## MnAu2 [I4/mmm], (101) surface
ML-r2SCAN results
γ_surf: 1.34 J/m²

## amorphous Si53B47 oxynitride with 58% N
ML-r2SCAN+rVV10 results
remark: a learned potential made the glass
elastic modulus: 128 GPa

## Zn₆InGa₃Fe₆Hg₃S₃ [Fm3̄m], (111) surface
ML-r2SCAN results
E_vac − E_F: 4.47 eV

## Na₂Al₃Cd₂As₅ [F4̄3m], P_As defect
ML-HSE06 results
remark: further charges may be stable
ε(-/0) − E_v: 1.62 eV

## KNaSe₂O₇ [P1̄]
ML-r2SCAN results
formation energy from the elements: -1.19 eV/atom

## β-Al1.25In0.25Ga0.5O3/β-Al1.5Ga0.5O3 on β-Al0.25In0.25Ga1.5O3(001)
an ML model of a dielectric-dependent hybrid + SOC results
remark: this method failed a lab check
hole barrier from β-Al₁.₂₅In₀.₂₅Ga₀.₅O₃ into β-Al₁.₅Ga₀.₅O₃: 0.07 eV

## In0.5625Ga0.4375As0.75Sb0.25/In0.8125Ga0.1875P on InP(110)
ML-HSE06 + SOC results
remark: this method failed a lab check
electron barrier from In₀.₅₆₂₅Ga₀.₄₃₇₅As₀.₇₅Sb₀.₂₅ into In₀.₈₁₂₅Ga₀.₁₈₇₅P: 0.15 eV

## W₃B₄ [Immm]
ML-PBEsol + SOC results
resistivity ρ at 300 K: 19.6 μΩ cm

## Sr₁₂Zr₂Ni₃B₅₀ [C2/m]
ML-r2SCAN results
shear modulus: 111 GPa

## S₀.₃₉Ta₀.₃₂As₀.₂₉ glass
ML-r2SCAN+rVV10 results
remark: a learned potential made the glass
formation energy relative to the pure elements: -0.63 eV/atom

## Rb₄AuI₃ [Cmmm], V_Rb defect, at the allowed chemical potentials that minimize its formation energy
ML-r2SCAN with HSE06 band edges results
remark: further charges may be stable
E_form (E_F at midgap): 0.98 eV

## La₃VNTe₃ [P6̄2m], (101̄0) surface
ML-r2SCAN results
E_vac − E_F: 3.43 eV

## ZnTe/GaAs interface on a (110) In₀.₂₅Ga₀.₇₅As substrate
ML-HSE06 + SOC results
remark: this method failed a lab check
hole barrier from ZnTe into GaAs: 0.18 eV

## Te₀.₅₁Se₀.₃₇Ge₀.₁₂ glass
ML-r2SCAN with HSE06's shift results
remark: a learned potential made the glass; this method failed a lab check
estimated Tauc band gap: 0.83 eV

## CdBe₃O₄ [P3m1]
ML-r2SCAN+rVV10 results
bulk modulus K: 180 GPa

## a-SiO₂ with a Mo₃In overlayer
ML-r2SCAN results
remark: a learned potential made the glass
unrelaxed W_ad: 0.33 J/m²

## ordered Hg₀.₅Zn₀.₅Te [P4̄m2], evaluated at temperature T = 300 K
ML-r2SCAN+rVV10 results
isotopically pure lattice thermal conductivity: 1.44 W/(m K)

## CuBS₂(101) deposited on ZrC(100)
ML-r2SCAN+rVV10 results
remark: this method failed a lab check
work of interfacial separation: 1.41 J/m²

## Zr₇ReN₈ [Fm3̄m], (331) surface
ML-RPBE results
E_ads(C) from RPBE: 1.70 eV

## non-crystalline W₀.₈₄Mo₀.₁₆
ML-r2SCAN results
remark: a learned potential made the glass
formation energy relative to the pure elements: 0.41 eV/atom

## Ca₅Si₃ on top of CdS(0001̄)
ML-r2SCAN results
interface energy per unit area: -2.09 J/m²

## Al₀.₇₅Ga₀.₂₅P/ZnS₀.₆₂₅Se₀.₃₇₅ interface on a (110) GaP substrate
ML-HSE06 + SOC results
remark: this method failed a lab check
hole barrier from Al₀.₇₅Ga₀.₂₅P into ZnS₀.₆₂₅Se₀.₃₇₅: 0.40 eV

## MoIr₃ on top of InAlAs₂(001)
ML-r2SCAN results
interface energy per unit area: 1.23 J/m²

## Ta₂CrTiC₃ [Cm], (101) surface
ML-r2SCAN results
γ_surf: 2.12 J/m²

## BNH glass (atomic ratio B:N:H = 66:9:25, ρ = 2.498 g/cm³)
ML-r2SCAN+rVV10 results
remark: a learned potential made the glass
formation energy relative to the pure elements: 0.04 eV/atom

## Pd₂FeB [Fm3̄m]
ML-PBEsol results
resistivity ρ at 300 K: 25.4 μΩ cm

## ordered Ti₀.₇₅Hf₀.₂₅O₂ [P1]
ML-r2SCAN results
average electron effective mass: 3.9 m0

## Rb9Sm2H3SCl16 [P-1]
ML-HSE06 results
remark: 4f levels left out
estimated E_g: 5.46 eV

## Li4Cu2AsP [Pmn21]
ML-HSE06 results
estimated E_g: 1.07 eV

## Y₀.₄₃Si₀.₃₆Al₀.₂₁O₁.₆₈ glass
ML-r2SCAN results
remark: a learned potential made the glass
estimated gap with tail states: 4.56 eV

## ZrCa₂As₄ [Immm]
ML-r2SCAN results
bare plasma frequency ω_pl: 2.88 eV

## Hf₂Ni on top of In₂AsP(001)
ML-r2SCAN results
interface energy per unit area: -0.39 J/m²